Machine-learning estimates, not calculations

Q: What does ML-r2SCAN+rVV10 give for hexagonal PtSb (10-10) on a face-centered cubic Th (111) substrate?
A: The separation work is 2.55 J m-2.

Q: What does ML-r2SCAN+rVV10 give for tetragonal Pb2ZrTiO6 (100) [perovskite (110)] on an orthorhombic perovskite YScO3 (001) substrate?
A: The separation work is 3.2 J m-2.

Q: What does ML-r2SCAN+rVV10 give for Y(0001) on Y2Si2O7(111) (thortveitite structure) (remark: this method failed a lab check: a work of adhesion's change between two substrates)?
A: The ideal work of separation (W_sep) is 1.57 J m-2.

Q: What does ML-r2SCAN+rVV10 give for CsCl-type TbMg (111) on a tetragonal CdAs2 (100) substrate (remark: this method failed a lab check: work of separation)?
A: The separation work is 2.55 J m-2.

Task: estimate the ML-r2SCAN+rVV10 result for P63/mmc Cr2AlC(10-10) on P63/mmc Ru2B3(10-10).
Answer: separation work 3.65 J m-2

Task: estimate the ML-r2SCAN+rVV10 result for rhombohedral Sr3P2O8 (01-12) on a t-HfO2 (100) substrate.
Answer: separation work 1.8 J m-2

Task: estimate the ML-r2SCAN+rVV10 result for Fddd SrN6(001) on P63mc GaN(0001)B.
Answer: separation work 0.95 J m-2

Q: What does ML-r2SCAN+rVV10 give for NaCl-type KH (110) on a cubic InP (110) substrate?
A: The separation work is 1.25 J m-2.

Task: estimate the ML-r2SCAN+rVV10 result for body-centered cubic W (110) on a monoclinic MgV2O6 (10-1) substrate (remark: this method failed a lab check: work of separation).
Answer: separation work 2.35 J m-2

Task: estimate the ML-r2SCAN+rVV10 result for Sn(100) on C(111) (diamond structure) (remark: this method failed its lab check).
Answer: ideal work of separation (W_sep) 0.48 J m-2

Q: What does ML-r2SCAN+rVV10 give for cubic SrMg (110) on a tetragonal SrGa4 (112) substrate?
A: The separation work is 1.41 J m-2.

Task: estimate the ML-r2SCAN+rVV10 result for cubic YB12 (110) on a cubic CuI (110) substrate (remark: this method failed a lab check: work of separation).
Answer: separation work 1.3 J m-2

Task: estimate the ML-r2SCAN+rVV10 result for cubic BP (110) on a cubic SiC2N4 (110) substrate.
Answer: separation work 0.72 J m-2

Task: estimate the ML-r2SCAN+rVV10 result for cubic HoTl (100) on a body-centered cubic Ta (100) substrate.
Answer: separation work 3.26 J m-2

Task: estimate the ML-r2SCAN+rVV10 result for cubic Cu3Au (110) on a rhombohedral B6P (10-11) substrate (remark: this method failed a lab check: work of separation).
Answer: separation work 3.06 J m-2

Task: estimate the ML-r2SCAN+rVV10 result for I4/mcm Zr2Ni(110) on Fm-3m CaTe(100) (remark: this method failed a lab check: work of separation).
Answer: separation work 1.37 J m-2